Task: estimate the ML-HSE06 + SOC result for ZnₓCd₁₋ₓSe (x = 0.4375)/ZnSe₁₋ₓTeₓ (x = 0.1875), pseudomorphic on GaAs(110) (remark: this method failed a lab check).
Answer: hole barrier from the first layer into the second layer -0.2 eV

Task: estimate the ML-HSE06 + SOC result for In0.5625Ga0.4375As/In0.5625Al0.4375As0.5Sb0.5 on GaAs(001) (remark: this method failed a lab check).
Answer: hole barrier from the first layer into the second layer -0.4 eV